Rough figures, taken from calculations and perturbed at random.

The table lists the approximate HSE06 E<sub>v</sub>(Al<sub>0.25</sub>Ga<sub>0.75</sub>As) - E<sub>v</sub>(GaAs) for the interface of Al0.25Ga0.75As on GaAs(001) as about 0.0 eV.
Note on the heterojunction formed by GaP on (001)-oriented Si: E<sub>v</sub>(GaP) - E<sub>v</sub>(Si) with approximate HSE06 is -0.56 eV.
Applied to the AlN/GaN(0001) interface, approximate HSE06 gives the E<sub>v</sub>(AlN) - E<sub>v</sub>(GaN) as about -0.52 eV.
Result for the interface between Ge and the Si(001) substrate, approximate r²SCAN level, E<sub>v</sub>(Ge) - E<sub>v</sub>(Si): about 0.8 eV.
Note on the interface of Ge on Si(001): E<sub>v</sub>(Ge) - E<sub>v</sub>(Si) with approximate r²SCAN is 0.78 eV.
Next is the In<sub>0.25</sub>Ga<sub>0.75</sub>N/GaN(0001) interface, where approximate r²SCAN puts the E<sub>v</sub>(In<sub>0.25</sub>Ga<sub>0.75</sub>N) - E<sub>v</sub>(GaN) at about 0.16 eV.
Question: For the AlAs/GaAs(001) interface, what is the E<sub>v</sub>(AlAs) - E<sub>v</sub>(GaAs) in approximate HSE06? Answer: about -0.5 eV.
The approximate HSE06 value of the E<sub>v</sub>(Ge) - E<sub>v</sub>(Si<sub>0.25</sub>Ge<sub>0.75</sub>) for the interface of Ge on Si0.25Ge0.75(001) (remark: the alloy is an ordered stand-in) is about 0.14 eV.
We report the approximate r²SCAN E<sub>v</sub>(In<sub>0.25</sub>Ga<sub>0.75</sub>As) - E<sub>v</sub>(GaAs) for the In<sub>0.25</sub>Ga<sub>0.75</sub>As/GaAs(001) interface as 0.1 eV.
Entry for the In<sub>0.5</sub>Al<sub>0.5</sub>As/In<sub>0.5</sub>Ga<sub>0.5</sub>As(001) interface: approximate HSE06 E<sub>v</sub>(In<sub>0.5</sub>Al<sub>0.5</sub>As) - E<sub>v</sub>(In<sub>0.5</sub>Ga<sub>0.5</sub>As) = about 0.05 eV.
Here the E<sub>v</sub>(Al<sub>0.25</sub>Ga<sub>0.75</sub>As) - E<sub>v</sub>(GaAs) for the Al<sub>0.25</sub>Ga<sub>0.75</sub>As/GaAs(001) interface is given by approximate r²SCAN as -0.21 eV.
For the E<sub>v</sub>(Si<sub>0.75</sub>Ge<sub>0.25</sub>) - E<sub>v</sub>(Si) for the heterojunction formed by Si<sub>0.75</sub>Ge<sub>0.25</sub> on (001)-oriented Si (remark: the alloy is an ordered stand-in), the approximate r²SCAN value is about 0.21 eV.
Q: What is the approximate r²SCAN E<sub>v</sub>(AlN) - E<sub>v</sub>(GaN) for the AlN/GaN(0001) interface? A: -0.49 eV.
The E<sub>v</sub>(Ge) - E<sub>v</sub>(Si) obtained with approximate r²SCAN for the interface between Ge and the Si(110) substrate is 0.85 eV.
The approximate r²SCAN number for the E<sub>v</sub>(Ge) - E<sub>v</sub>(Si<sub>0.25</sub>Ge<sub>0.75</sub>) of the interface of Ge on Si0.25Ge0.75(001) (remark: the alloy is an ordered stand-in) is 0.3 eV.
For reference, the approximate r²SCAN E<sub>v</sub>(GaP) - E<sub>v</sub>(Si) for the heterojunction formed by GaP on (001)-oriented Si is -0.80 eV.
When the interface of Si0.5Ge0.5 on Si(001) (remark: the alloy is an ordered stand-in) is treated with approximate r²SCAN, the E<sub>v</sub>(Si<sub>0.5</sub>Ge<sub>0.5</sub>) - E<sub>v</sub>(Si) is about 0.17 eV.
